Estimates, from a fitted model

Columns: ML-estimated tensile modulus [gigapascals]; ML-estimated hardness H [gigapascals]
AlErB4 | 323, 18.5
Mg3Sb1.5Tl0.049Bi0.441Te0.01 | 38.6, 0.64
Pd4Al5Te | 118, 5.4
YbNi13 | 205, 2.73
TaCr2AsO8 | 247, 12.3
Mn(HN)2 | 77, 3.38
Fe0.02Co0.98Te2 | 107, 3.81
Er0.667Yb0.667Lu0.667Si1.9Ge0.1O7 | 195, 10.8